Machine-learning estimates, not calculations

ML-r²SCAN+rVV10 run on cubic Ge(110) deposited on orthorhombic LaGaO3(100) finished: work of separation per unit area = 1.49 J/m^2
ML-r²SCAN+rVV10 run on NaCl-type ErAs(100) deposited on monoclinic ZrTe3(001) finished: work of separation per unit area = 0.63 J/m^2
ML-r²SCAN+rVV10 run on Fd-3m LuRh2(100) on Fm-3m LiBr(100) (remark: this method failed a lab check: work of separation) finished: work of separation per unit area = 0.72 J/m^2
ML-r²SCAN+rVV10 run on Sn(100)/Nb2O5(110) interface (remark: this method failed a lab check: a work of adhesion's change between two substrates) finished: interface separation energy = 0.59 J/m^2
ML-r²SCAN+rVV10 run on P63/mmc V2GaC(0001) on Im-3m Nb(110) finished: work of separation per unit area = 5.05 J/m^2
ML-r²SCAN+rVV10 run on cubic Pd3Sn(100) deposited on CaCu5-type YCo5(10-10) finished: work of separation per unit area = 3.53 J/m^2
ML-r²SCAN+rVV10 run on Pnnm NiSb2(010) on Pnnm CuSe2(001) finished: work of separation per unit area = 0.81 J/m^2
ML-r²SCAN+rVV10 run on tetragonal TiAl3(001) deposited on α-CdP2(110) (remark: this method failed a lab check: work of separation) finished: work of separation per unit area = 1.91 J/m^2
ML-r²SCAN+rVV10 run on P63/mmc WS2(0001) on P63/mmc SrAgP(0001) finished: work of separation per unit area = 0.8 J/m^2
ML-r²SCAN+rVV10 run on ZrSi2-type HfGe2(021) deposited on tetragonal CuAl2(110) finished: work of separation per unit area = 1.87 J/m^2
ML-r²SCAN+rVV10 run on cubic CsBr(110) deposited on tetragonal Tb2O2Te(103) finished: work of separation per unit area = 0.43 J/m^2
ML-r²SCAN+rVV10 run on orthorhombic YSi(111) deposited on rhombohedral RbLuO2(0001) (remark: this method failed a lab check: work of separation) finished: work of separation per unit area = 0.3 J/m^2
ML-r²SCAN+rVV10 run on hexagonal NiSb(10-11) deposited on antifluorite Ir2P(111) finished: work of separation per unit area = 2.93 J/m^2
ML-r²SCAN+rVV10 run on hexagonal Nb2AlC(0001) deposited on CsCl-type SmRh(111) finished: work of separation per unit area = 3.78 J/m^2
ML-r²SCAN+rVV10 run on SnSe(010) (Cmcm) deposited on cubic CaS(100) finished: work of separation per unit area = 0.41 J/m^2
ML-r²SCAN+rVV10 run on hexagonal NiSb(10-10) deposited on bcc V(110) finished: work of separation per unit area = 2.99 J/m^2